Neural-network predictions for possibly hypothetical materials (not first-principles results).

- SiO2-WO3-GeO2-TiO2 glass (molar ratio 39:30:17:14): ML-r²SCAN with HSE06's shift (remark: a learned potential made the glass; this method failed a lab check) estimated Tauc gap 4.39 eV
- B2O3-Y2O3 glass (43 mol% Y2O3, balance B2O3): ML-r²SCAN with HSE06's shift (remark: a learned potential made the glass; this method failed a lab check) estimated Tauc gap 6.45 eV
- Se33Ge27Te22S18 glass: ML-r²SCAN with HSE06's shift (remark: a learned potential made the glass; this method failed a lab check) estimated Tauc gap 1.23 eV
- HfO2-SiO2-Ta2O5 glass (molar ratio 52.3:34.1:13.6): ML-r²SCAN with HSE06's shift (remark: a learned potential made the glass; this method failed a lab check) estimated Tauc gap 5.14 eV